Surrogate-model predictions

Within surrogate r2SCAN+rVV10, TmAu(111) on a Cr(111) substrate is found to have a work of separation of 2.8 J/m².